# Properties predicted by machine learning for materials that may not exist (not calculations)

Crystal & Functional & Remark & φ$_{Bn}$ [eV] \\
\hline
ScAs(100) [Fm-3m]/SrMg$_{2}$As$_{2}$(0001) [P-3m1] interface, coincidence cell 2 & ML-r2SCAN+rVV10 with HSE06 band edges & this method failed a lab check & 1.2 \\
R-3m As(0001) on P4/nmm LaSF(001) & ML-r2SCAN+rVV10 with HSE06 band edges & this method failed a lab check & 0.1 \\
Pt(100) [Fm-3m]/CaZrO$_{3}$(100) [Pnma] interface & ML-r2SCAN+rVV10 with HSE06 band edges & this method failed a lab check & 2.5 \\
Pd$_{2}$Si(0001) [P-62m]/Sr$_{2}$PdO$_{3}$(001) [Immm] interface & ML-r2SCAN+rVV10 with HSE06 band edges & this method failed a lab check & 0.6 \\
Au(100) [Fm-3m]/Ba$_{2}$ZrS$_{4}$(001) [I4/mmm] interface & ML-r2SCAN+rVV10 with HSE06 band edges & this method failed a lab check & -0.2 \\
Ti$_{5}$Al$_{2}$C$_{3}$(0001) [R-3m]/Sb$_{2}$TeSe$_{2}$(0001) [R3m] interface & ML-r2SCAN+rVV10 with HSE06 band edges & this method failed a lab check & -0.2 \\
fcc Al(110)/cubic Cs2PtCl6(111) & ML-r2SCAN+rVV10 with HSE06 band edges & this method failed a lab check & 0.7 \\
TaSe$_{3}$(10-2) [P2$_{1}$/m]/ZnSnP$_{2}$(110) [I-42d] interface & ML-r2SCAN+rVV10 with HSE06 band edges & this method failed a lab check & 1.1 \\
YNi$_{2}$(110) [Fd-3m]/BaTiO$_{3}$(010) [Amm2] interface & ML-r2SCAN+rVV10 with HSE06 band edges & this method failed a lab check & 0.2 \\
Pbcn Mo2C(101) on Pmc21 AlGaN2(010) [wurtzite (10-10)] & ML-r2SCAN+rVV10 with HSE06 band edges & this method failed a lab check & 1.9 \\
WN(10-12) [P-6m2]/PbTiO$_{3}$(100) [P4mm] interface & ML-r2SCAN+rVV10 with HSE06 band edges & this method failed a lab check & 0.4 \\
Hf$_{2}$Si(001) [I4/mcm]/HfSiO$_{4}$(110) [I4$_{1}$/amd] interface & ML-r2SCAN+rVV10 with HSE06 band edges & this method failed a lab check & 2.0 \\
ZrGe$_{2}$(010) [Cmcm]/MgAl$_{2}$O$_{4}$(110) [Fd-3m] interface & ML-r2SCAN+rVV10 with HSE06 band edges & this method failed a lab check & 2.8 \\
Mo$_{2}$C(101) [Pbcn]/Ga$_{2}$Te$_{5}$(101) [I4/m] interface & ML-r2SCAN+rVV10 with HSE06 band edges & this method failed a lab check & 0.7 \\
TaO$_{2}$(100) [P4$_{2}$/mnm]/Mg$_{4}$Ta$_{2}$O$_{9}$(0001) [P-3c1] interface & ML-r2SCAN+rVV10 with HSE06 band edges & this method failed a lab check & 3.4 \\
TiSi$_{2}$(001) [Cmcm]/CuI(100) [F-43m] interface & ML-r2SCAN+rVV10 with HSE06 band edges & this method failed a lab check & 1.9 \\
Ru$_{7}$B$_{3}$(11-20) [P6$_{3}$mc]/CuBr(110) [F-43m] interface & ML-r2SCAN+rVV10 with HSE06 band edges & this method failed a lab check & 1.3 \\
Pm-3m Sc3InN(111) on Fm-3m MgSe(100) & ML-r2SCAN+rVV10 with HSE06 band edges & this method failed a lab check & -0.1 \\
Hf(0001) [P6$_{3}$/mmc]/BeSe(110) [F-43m] interface & ML-r2SCAN+rVV10 with HSE06 band edges & this method failed a lab check & 1.0 \\
Pm-3m TiRe(100) on Fm-3m HoN(100) & ML-r2SCAN+rVV10 with HSE06 band edges & this method failed a lab check; 4f levels left out & -0.1 \\
Al(110) [Fm-3m]/XeF$_{2}$(101) [I4/mmm] interface & ML-r2SCAN+rVV10 with HSE06 band edges & this method failed a lab check & 0.8 \\
Pm-3m VIr3(100) on Pa-3 MgTe2(100) & ML-r2SCAN+rVV10 with HSE06 band edges & this method failed a lab check & 1.3 \\
Y$_{2}$C(10-14) [R-3m]/Sr$_{3}$GaN$_{3}$(0001) [P6$_{3}$/m] interface & ML-r2SCAN+rVV10 with HSE06 band edges & this method failed a lab check & -0.5 \\
Cu(100) [Fm-3m]/ZnPdF$_{6}$(0001) [R-3] interface & ML-r2SCAN+rVV10 with HSE06 band edges & this method failed a lab check & 0.7 \\